Surrogate-model predictions for real and hypothetical materials:

With ML-r²SCAN, we obtain for PdCu4Al2 [I4/mmm] a width of the hyperbolic frequency range of 0.00 eV.
Calculations on Zr₂VPd intermetallic [P4/mmm] with ML-r²SCAN yield a width of the hyperbolic frequency range of 0.00 eV.
With ML-r²SCAN, we obtain for calcium ruthenium aluminum carbide (Ca₂Ru₂Al₂C) [C2/m] a width of the hyperbolic frequency range of 0.00 eV.
Calculations on In₃Pd₃Al₈ intermetallic [F222] with ML-r²SCAN yield a width of the hyperbolic frequency range of 0.00 eV.
With ML-r²SCAN, we obtain for Ti3GaCu6Ni2 [Fmmm] a width of the hyperbolic frequency range of 0.00 eV.
Calculations on Fe2 O2 Sc3 [C2/m] with ML-r²SCAN yield a width of the hyperbolic frequency range of 0.04 eV.
Calculations on Al14 Ge2 La1 Rh1 Ru1 W1 [I4̄m2] with ML-r²SCAN yield a width of the hyperbolic frequency range of 0.00 eV.
With ML-r²SCAN, we obtain for F4 Ni5 Te1 [I4/m] a width of the hyperbolic frequency range of 0.27 eV.
Calculations on europium rhenium oxide (Eu₆ReO₁₂) [R3̄] with ML-r²SCAN yield a width of the hyperbolic frequency range of 0.00 eV.
Calculations on Hf₆AlNi₂Pd₃ intermetallic [Amm2] with ML-r²SCAN yield a width of the hyperbolic frequency range of 0.00 eV.
Calculations on Y₈RhAg₂ intermetallic [C2/m] with ML-r²SCAN yield a width of the hyperbolic frequency range of 0.00 eV.
With ML-r²SCAN, we obtain for yttrium indium germanide (Y₂In₂Ge₃) [P6̄m2] a width of the hyperbolic frequency range of 0.00 eV.
With ML-r²SCAN+rVV10, we obtain for Ca₁₃Al₁₄ intermetallic [C2/m] a width of the hyperbolic frequency range of 0.00 eV.
With ML-r²SCAN, we obtain for La₆AuIn₅ intermetallic [Immm] a width of the hyperbolic frequency range of 0.00 eV.
With ML-r²SCAN, we obtain for NbFePt₂ intermetallic [P4/mmm] a width of the hyperbolic frequency range of 0.00 eV.
With ML-r²SCAN, we obtain for Mg₈NiZn₂ intermetallic [C2/m] a width of the hyperbolic frequency range of 0.00 eV.
Calculations on AgZn₄Ga₂ intermetallic [P1] with ML-r²SCAN yield a width of the hyperbolic frequency range of 0.00 eV.
With ML-r²SCAN, we obtain for Ba₂Pd₆InBi intermetallic [C2/m] a width of the hyperbolic frequency range of 0.00 eV.
With ML-r²SCAN, we obtain for Ca₂Mg₃Cu₂ intermetallic [P3̄] a width of the hyperbolic frequency range of 0.00 eV.
Calculations on lithium lanthanum plutonium nitride (LiLaPu₂N₄) [Cmcm] with ML-r²SCAN yield a width of the hyperbolic frequency range of 0.00 eV.
With ML-r²SCAN, we obtain for Ge1 Pb1 Sc3 Te4 [C2/m] a width of the hyperbolic frequency range of 0.00 eV.
With ML-r²SCAN, we obtain for Zr4C3 [I4/mmm] a width of the hyperbolic frequency range of 0.00 eV.
With ML-r²SCAN, we obtain for thorium osmium phosphide (ThOs₂P₂) [C2/c] a width of the hyperbolic frequency range of 0.00 eV.
Calculations on yttrium rhenium indium carbide (Y₂ReInC) [P4/mmm] with ML-r²SCAN yield a width of the hyperbolic frequency range of 0.00 eV.